ML estimates for real and hypothetical materials (not simulated directly).

With ML-DFT (r2SCAN), we obtain for Cu2ScY2 (Cmmm, no. 65) a V/N of 21.9 A^3/atom.

With ML-DFT (r2SCAN), we obtain for Fe2PU2 (R-3m, no. 166) a lowest energy among non-FM spin configurations, referenced to FM of -32 meV per magnetic atom.